Estimated by a model fitted to DFT

Crystal  Method  Work of separation [J/m²]
TiSi2(010) [Cmcm] covered by V3Sb(100) [Pm-3n]  ML-r2SCAN+rVV10  4.21